Estimates, from a fitted model

Regarding Rb0.8K0.2HgSbSe3, its ML-estimated band gap is 1.68 electron-volts.
Furthermore, ErNbO6Ti exhibits an ML-estimated dielectric constant of 22.5.
Correction: the ML-estimated band gap of BaIn4Si5O17 is 4.58 eV.
The ML-estimated formation enthalpy of vanadium tetrachloride (VCl4) is close to -1.28 eV atom⁻¹.